These calculated values have been blurred a little, so none is exact

{"formula": "diamond cubic Si", "sg": "Fd-3m", "case": "Al_Si-C_i complex", "xc": "approximate HSE06", "remark": "Al_Si–C_i can rearrange into a lower defect", "pair binding energy at total charge -1 [eV]": 0.17}
{"formula": "α-quartz SiO2", "case": "As on the Si sublattice next to a single O vacancy", "xc": "approximate HSE06", "remark": "the host may rearrange around As_Si–v_O(+2); As_Si–v_O(+2) may not be converged", "binding energy (positive if they attract) (As_Si(+1) + v_O(+1) → As_Si–v_O(+2)) [eV]": 1.25}